At the ML-r²SCAN+rVV10 level, C2H8N8O6Sr (No. 15) shows a bulk modulus B_0 of 35.4 GPa.